# Output of a DFT surrogate for materials that may not exist (not first-principles results)

Formula  Space group  Functional  Electron effective mass m* [m_0]
AgNbO3  No. 26  ML-r2SCAN  0.84
BeAlO2(OH)  No. 160  ML-r²SCAN+rVV10  0.48
La6Al4Ge3Pd4W3O32  No. 14  ML-HSE06  3.5
Re4H11GaN2S2  No. 36  ML-r²SCAN+rVV10  1.42
Sr4FeSbO8  No. 65  ML-r²SCAN+U  9.9
KFrPtF6  P-31c  ML-r2SCAN  15.9
Ba3Li3Sc3In2F24  C2  ML-r2SCAN  2.46
BiSF  No. 62  ML-r²SCAN+rVV10  0.45
MgNi3O4  No. 8  ML-HSE06 with spin-orbit coupling where it matters, over all directions  0.90
MnGeO2  No. 4  ML-r²SCAN+U+rVV10  0.96
AgNpH2Cl8  No. 2  ML-r²SCAN+rVV10  12.5
Sr2La2Fe3MoO12  No. 12  ML-r²SCAN+U  1.75
Ca2ThS4  No. 55  ML-r²SCAN+rVV10  0.85
C7H9CuIN  No. 15  ML-r²SCAN+rVV10  3.8
TlCrO3  No. 62  ML-HSE06 with spin-orbit coupling where it matters, over all directions  0.32
As2SeS2  No. 14  ML-r²SCAN+rVV10  0.55